(10$\bar{1}$2) PtTe$_2$ surface (space group P$\bar{3}$m1)
functional: ML-RPBE
O adsorption energy (RPBE): 1.8 eV

(100) Pd$_2$PtS surface (space group I$\bar{4}$3m)
functional: an ML model of the study of adsorption in HSE06+D4 (starting from r2SCAN's structures)
E$_{ads}$(N) from HSE06+D4: 0.9 eV

(110) AlCuGe surface (space group F$\bar{4}$3m)
functional: ML-BEEF-vdW, on RPBE's structures
H adsorption energy (BEEF-vdW): -0.1 eV

AgZnSn2As4 (space group I-4), (101) surface
functional: ML-r2SCAN
C adsorption energy (r2SCAN): 3.6 eV

ZrMnSb (space group I4/mmm), (100) surface
functional: an ML model of the study of adsorption in HSE06 (starting from r2SCAN's structures)
ΔE$_{ads}$(OH) at the HSE06 level: -1.9 eV

(001) Au$_3$NiSi$_4$ surface (space group P2$_1$/m)
functional: ML-RPBE
OH adsorption energy using the revised PBE functional of Hammer, Hansen and Nørskov: -0.4 eV

(110) K$_4$MgP$_{14}$ surface (space group P1)
functional: ML-RPBE
O adsorption energy (RPBE): 0.4 eV

(11$\bar{2}$1) AgAlPdRhZr$_2$ surface (space group P$\bar{6}$2m)
functional: ML-r2SCAN
H adsorption energy (r2SCAN): -0.9 eV

(102) FeMg$_7$Sn$_8$Ta$_8$ surface (space group P4/nmm)
functional: ML-RPBE
CO adsorption energy using the revised PBE functional of Hammer, Hansen and Nørskov: -1.9 eV

ScC (space group P-62m), (0001) surface
functional: ML-RPBE
CO adsorption energy using the revised PBE functional of Hammer, Hansen and Nørskov: -2.1 eV

(11$\bar{3}$) C$_2$CeHf$_3$N$_4$Ti surface (space group C2/m)
functional: ML-r2SCAN
Cl adsorption energy (r2SCAN): -1.6 eV

(010) CaH$_2$O$_4$Si surface (space group Pc)
functional: an ML model of the study of adsorption in HSE06 (starting from r2SCAN's structures)
O adsorption energy (HSE06): 3.1 eV

(100) ordered InSb$_{0.5}$As$_{0.5}$ surface (space group Pmmm)
functional: ML-r2SCAN
O adsorption energy (r2SCAN): 0.9 eV

(110) C$_3$Sr$_2$ surface (space group C2/m)
functional: an ML model of the study of adsorption in HSE06 (starting from r2SCAN's structures)
S adsorption energy (HSE06): -1.8 eV

(001) Cs$_2$Nb$_{29}$NiS$_4$ surface (space group P1)
functional: ML-RPBE
H adsorption energy (RPBE): -0.2 eV

(0001) AlCaPdZn surface (space group R3m)
functional: an ML model of the study of adsorption in HSE06 (starting from r2SCAN's structures)
S adsorption energy (HSE06): -2.7 eV